Rough figures, taken from calculations and perturbed at random

{"formula": "wurtzite GaN", "case": "In on Ga's site next to a vacancy of N", "xc": "approximate HSE06", "pair binding energy at total charge +1 [eV]": 0.74}
{"formula": "α-Al2O3", "case": "N substituting for O and H at an interstitial site on neighbouring sites", "xc": "approximate HSE06", "energy of the 0/-2 transition above the valence band top [eV]": 6.56}